Machine-learning estimates, not calculations

ZrRu(110)/BaMoO4(101) junction
functional: surrogate r2SCAN+rVV10
remark: this method failed a lab check: work of separation
interfacial work of separation: 1.1 J/m²

Ni2In3(0001)/TiGe2(010) junction
functional: surrogate r2SCAN+rVV10
interfacial work of separation: 1.9 J/m²

Er2O2Se(0001)/LiNbO2(0001) junction
functional: surrogate r2SCAN+rVV10
interfacial work of separation: 0.9 J/m²

RuAl(110)/TiSe2(0001) junction
functional: surrogate r2SCAN+rVV10
interfacial work of separation: 1.6 J/m²

I41/amd TbPO4(110) on P4/nmm BaHfN2(001)
functional: surrogate r2SCAN+rVV10
interfacial work of separation: 0.7 J/m²

GeSe(100)/YCuS2(100) junction
functional: surrogate r2SCAN+rVV10
interfacial work of separation: 0.3 J/m²

LaZn5(10-10)/Sr2Sn(001) junction
functional: surrogate r2SCAN+rVV10
remark: this method failed a lab check: work of separation
interfacial work of separation: 1.5 J/m²

Ti3AlC(110)/SrS2(112) junction
functional: surrogate r2SCAN+rVV10
remark: this method failed a lab check: work of separation
interfacial work of separation: 3.6 J/m²

P63/mmc AuSn(0001) on P-3m1 TiTe2(0001)
functional: surrogate r2SCAN+rVV10
interfacial work of separation: 0.9 J/m²

Ca(110)/Pt(100) junction
functional: surrogate r2SCAN+rVV10
interfacial work of separation: 4 J/m²

C2/m Ga2O3(100) on Pnma SrHfO3(010)
functional: surrogate r2SCAN+rVV10
interfacial work of separation: 1.9 J/m²

FeB(001)/IrP3(100) junction
functional: surrogate r2SCAN+rVV10
remark: this method failed a lab check: work of separation
interfacial work of separation: 2.7 J/m²